Estimated by a model fitted to DFT

tetragonal Ga2Te5 (100) with a hexagonal Ti2AlC (0001) overlayer | ML-r²SCAN+rVV10 (remark: this method failed a lab check: work of separation) | work of separation per unit area: 2.73 J/m²
TiAl (101)/rhombohedral MoB2-type MoB2 (01−12) stack | ML-r²SCAN+rVV10 (remark: this method has passed no lab check, and failed one on pairs that react) | interface separation energy: 3.92 J/m²
tetragonal InGaAs2 (100) [zincblende (110)] with a tetragonal Ti5Te4 (100) overlayer | ML-r²SCAN+rVV10 (remark: this method failed a lab check: work of separation) | work of separation per unit area: 0.43 J/m²
tetragonal Zr3GeO8 (001) with a cubic FeNi3 (100) overlayer | ML-r²SCAN+rVV10 (remark: this method failed a lab check: work of separation) | work of separation per unit area: 2.26 J/m²
orthorhombic GdAlO3 (001) with an orthorhombic NaAlF4 (010) overlayer | ML-r²SCAN+rVV10 | work of separation per unit area: 1.11 J/m²
C2/m Hf2Te(001) on Fm-3m ScSb(100) | ML-r²SCAN+rVV10 | work of separation per unit area: 0.91 J/m²
tetragonal TmOI (001) with an orthorhombic Sr2Sn (001) overlayer | ML-r²SCAN+rVV10 | work of separation per unit area: 0.54 J/m²
tetragonal Ti2N (210) with an α-Ga (111) overlayer | ML-r²SCAN+rVV10 | work of separation per unit area: 2.99 J/m²
rhombohedral B13C2 (0001) with a cubic PrB6 (111) overlayer | ML-r²SCAN+rVV10 | work of separation per unit area: 3.33 J/m²
half-Heusler LiAlSi (100) with an orthorhombic Rh2S3 (100) overlayer | ML-r²SCAN+rVV10 | work of separation per unit area: 2.6 J/m²
C49 ZrSi2 (021) with an orthorhombic ScGe (010) overlayer | ML-r²SCAN+rVV10 | work of separation per unit area: 1.97 J/m²
C2/m Nb6C5(021) on P63/mmc NbSe2(0001) | ML-r²SCAN+rVV10 | work of separation per unit area: 1.61 J/m²
cubic LiBr (110) with a cubic Cu3NbSe4 (100) overlayer | ML-r²SCAN+rVV10 | work of separation per unit area: 0.5 J/m²
orthorhombic MgSiN2 (010) with a cubic TbHg (100) overlayer | ML-r²SCAN+rVV10 (remark: this method failed a lab check: work of separation) | work of separation per unit area: 2.91 J/m²
tetragonal Ir3Si (001) with a hexagonal TaSi2 (10-11) overlayer | ML-r²SCAN+rVV10 | work of separation per unit area: 4.95 J/m²
P4/nmm Ta2Se(001) on Pm-3m BaZrO3(100) | ML-r²SCAN+rVV10 (remark: this method failed a lab check: work of separation) | work of separation per unit area: 0.46 J/m²